Estimated by a model fitted to DFT

Compound, Functional, Remark, Work of separation W_sep [J/m²]
cubic barium selenide (100) on top of orthorhombic calcium orthostannate (010), ML-r²SCAN+rVV10, -, 0.86
Fmmm Cs2P3(111) on I-42m Cu2CdSiTe4(001), ML-r²SCAN+rVV10, -, 0.42
Im-3m W(100) on P-3m1 BaMg2As2(0001), ML-r²SCAN+rVV10, this method failed a lab check: work of separation, 2.43
tetragonal iron platinum (001) on top of silica(100) (P41212), ML-r²SCAN+rVV10, this method failed a lab check: work of separation, 2.44
stannite-type Cu2CdSnTe4(001) on top of hexagonal zinc oxide (10-10), ML-r²SCAN+rVV10, -, 0.63
rhombohedral KNdTe2(0001) on top of hexagonal lead iodide (0001) [4H polytype], ML-r²SCAN+rVV10, -, 0.24
CuAu(101) in contact with orthorhombic perovskite-structured lanthanum scandate (001), ML-r²SCAN+rVV10, this method failed a lab check: a work of adhesion's change between two substrates, 1.06
orthorhombic copper diselenide (001) on top of trigonal praseodymium oxysulfide (01-11), ML-r²SCAN+rVV10, this method failed a lab check: work of separation, 0.86
Cmcm YSi(111) on P-3m1 CaMg2Bi2(10-11), ML-r²SCAN+rVV10, this method failed a lab check: work of separation, 0.97
gold(111) in contact with silicon nitride (10−10) (β-silicon nitride type), ML-r²SCAN+rVV10, this method failed its lab check, 1.37
orthorhombic bismuth vanadate (010) on top of α-Li3N(10-10), ML-r²SCAN+rVV10, -, 0.9
face-centered cubic rhodium(111) on top of hexagonal gallium nitride (10-10), ML-r²SCAN+rVV10, this method failed a lab check: work of separation, 2.6
I4/m Nb4N5(100) on F-43m InSb(100), ML-r²SCAN+rVV10, this method failed a lab check: work of separation, 1.22
R-3m PtCoO2(0001) on R-3m KNdS2(0001), ML-r²SCAN+rVV10, this method failed a lab check: work of separation, 1.24
face-centered cubic aluminum(111) on top of hexagonal NdGa2(0001), ML-r²SCAN+rVV10, -, 2.32
tin(100) in contact with β-NaFeO2-structured magnesium silicon nitride (100), ML-r²SCAN+rVV10, this method failed its lab check, 1.23
hexagonal rhenium(0001) on top of rhombohedral antimony triiodide (01-12), ML-r²SCAN+rVV10, this method failed a lab check: work of separation, 1.81
orthorhombic Ru2Si(010) on top of half-Heusler ThNiSn(110), ML-r²SCAN+rVV10, this method failed a lab check: work of separation, 3.23
cubic MgPd(110) on top of monoclinic Hf2Te(001), ML-r²SCAN+rVV10, -, 1.46
tetragonal NbRu(101) on top of rhombohedral SrNiF6(11-20), ML-r²SCAN+rVV10, this method failed a lab check: work of separation, 4.75
cubic indium arsenide (111)A on top of zinc-blende boron nitride (111)A, ML-r²SCAN+rVV10, -, 1.68
Sn(100) on TiC(110) (rock salt structure), ML-r²SCAN+rVV10, "this method has passed no lab check, and failed one on pairs that react", 2.51
tetragonal Zr5Te4(100) on top of cubic Laves phase NdMg2(110), ML-r²SCAN+rVV10, -, 1.2
P-421c Pd4Se(110) on Fd-3m LaRu2(110), ML-r²SCAN+rVV10, -, 4.03